Task: estimate the ML-r2SCAN+rVV10 result for melt-quenched amorphous 55Ta2O5·45La2O3 (remark: a learned potential made the glass).
Answer: density 7.29 g/cm³

Q: What does ML-r2SCAN+rVV10 give for melt-quenched amorphous Mg0.58Al0.42O0.605N0.403 (remark: a learned potential made the glass)?
A: The density is 2.92 g/cm³.

Task: estimate the ML-r²SCAN result for a-Co72Zr16Nb12 (remark: a learned potential made the glass).
Answer: density 8.42 g/cm³

Q: What does ML-r2SCAN+rVV10 give for melt-quenched amorphous Ga34Sb66 (remark: a learned potential made the glass)?
A: The density is 5.88 g/cm³.

Task: estimate the ML-r2SCAN+rVV10 result for melt-quenched amorphous 38.9In2O3·61.1GeO2 (remark: a learned potential made the glass).
Answer: density 5.83 g/cm³

Task: estimate the ML-r2SCAN+rVV10 result for melt-quenched amorphous 77.3HfO2·22.7Nb2O5 (remark: a learned potential made the glass).
Answer: density 7.41 g/cm³

Q: What does ML-r2SCAN+rVV10 give for melt-quenched amorphous 75.6TiO2·11.1Ta2O5·13.3SiO2 (remark: a learned potential made the glass)?
A: The density is 4.65 g/cm³.

Q: What does ML-r2SCAN+rVV10 give for melt-quenched amorphous Sb21Te7Se28S44 (remark: a learned potential made the glass)?
A: The density is 4.08 g/cm³.

Q: What does ML-r2SCAN+rVV10 give for melt-quenched amorphous Si38Sb17Te18Se27 (remark: a learned potential made the glass)?
A: The density is 4.16 g/cm³.

Task: estimate the ML-r²SCAN result for amorphous Fe73Ca20Nb7 (remark: a learned potential made the glass).
Answer: density 5.54 g/cm³

Task: estimate the ML-r2SCAN+rVV10 result for melt-quenched amorphous 58.4TiO2·33.5HfO2·8.1Ta2O5 (remark: a learned potential made the glass).
Answer: density 6.40 g/cm³

Task: estimate the ML-r2SCAN+rVV10 result for melt-quenched amorphous Ga16As30S54 (remark: a learned potential made the glass).
Answer: density 3.40 g/cm³

Task: estimate the ML-r2SCAN+rVV10 result for amorphous Hf83Mg17 oxide (remark: a learned potential made the glass).
Answer: density 8.81 g/cm³

Task: estimate the ML-r²SCAN result for melt-quenched amorphous Mg12Si88 (remark: a learned potential made the glass).
Answer: density 3.33 g/cm³

Task: estimate the ML-r2SCAN+rVV10 result for melt-quenched amorphous Al0.57Si0.23Zr0.2O1.378N0.224 (remark: a learned potential made the glass).
Answer: density 3.54 g/cm³

Task: estimate the ML-r²SCAN result for a-Ir56W44 (remark: a learned potential made the glass).
Answer: density 16.13 g/cm³

Q: What does ML-r²SCAN give for amorphous W53Al12Nb35 (remark: a learned potential made the glass)?
A: The density is 13.13 g/cm³.

Task: estimate the ML-r2SCAN+rVV10 result for melt-quenched amorphous 58TiO2·42GeO2 (remark: a learned potential made the glass).
Answer: density 3.91 g/cm³

Task: estimate the ML-r2SCAN+rVV10 result for melt-quenched amorphous Ag43Hf14Te19S24 (remark: a learned potential made the glass).
Answer: density 7.84 g/cm³

Q: What does ML-r²SCAN give for amorphous Fe65B20Ta11Hf4 (remark: a learned potential made the glass)?
A: The density is 9.44 g/cm³.

Task: estimate the ML-r2SCAN+rVV10 result for melt-quenched amorphous Si0.63La0.37O0.797N0.679 (remark: a learned potential made the glass).
Answer: density 4.46 g/cm³

Q: What does ML-r2SCAN+rVV10 give for melt-quenched amorphous 35.8Al2O3·54BaO·10.2P2O5 (remark: a learned potential made the glass)?
A: The density is 4.01 g/cm³.

Q: What does ML-r2SCAN+rVV10 give for melt-quenched amorphous 85.1SiO2·13.8La2O3·1.1P2O5 (remark: a learned potential made the glass)?
A: The density is 3.40 g/cm³.

Q: What does ML-r2SCAN+rVV10 give for melt-quenched amorphous Al0.68P0.32O0.728N0.728 (remark: a learned potential made the glass)?
A: The density is 3.07 g/cm³.